Estimates, from a fitted model

Columns: ML-estimated energy gap [eV]; ML-estimated Debye temperature Θ_D [K]; ML-estimated volume per atom [Å³]; ML-estimated room-temperature thermal conductivity [W/mK]; ML-estimated polycrystalline bulk modulus [GPa]
RbTbSe1.6O0.4 is 2.9 216 27.7 1.42 44.5
Ba3Na6Nd2O21W4 is 3.9 336 14.75 1.24 76
CdMgGeS4 is 3.1 282 22.6 1.50 46.8
SrTe4 is 0.50 164 33.7 6.9 30.9
BeNa2SnS3.2O0.8 is 3.0 295 20.4 1.55 39.6
HfO1.36Se0.64 is 3.0 357 14.64 5.1 156
TeSb3Ge2 is 0.42 211 28.1 1.59 39.6
Na3In4GaSe3O6 is 2.5 269 17.53 2.06 61
SnGaTe is 0.9 180 30.6 6.3 31.8
Cd4RbSb5Se12 is 1.4 170 27.8 0.56 28.5
HgAl4Na2Ge2O12 is 4.4 438 12.66 2.63 90
Sb2TeSI2 is 1.5 138 32.4 0.68 19.8
HgIr0.02Al1.98Te4 is 1.7 181 31.3 1.14 32.6
Bi0.46Sb1.54Se2.9S0.1 is 1.0 173 27.1 0.61 33.9
rhombohedral GdCsO2 (R-3m, No. 166) is 4.4 285 19.31 2.18 77
IrZnBa3O6 is 0.8 293 15.51 1.52 109
Na2EuSiS4 is 2.6 272 22.9 1.43 36.4
Cu6Hg2.8Ba0.2As4S12 is 1.6 244 20.6 0.73 55
PdYCsO3 is 1.6 331 16.72 2.53 81
FeCl3O9 is 3.0 266 14.56 2.47 22.8
Cs1.5Rb0.5PtBr6 is 1.7 110 33.8 0.50 11.6
Li2TiI6O18 is 3.4 279 14.06 1.11 34.0
SrReH9 is 3.7 317 9.66 2.23 26.5
Tl0.4Na0.6Co2S2 is 0.58 261 17.38 2.41 52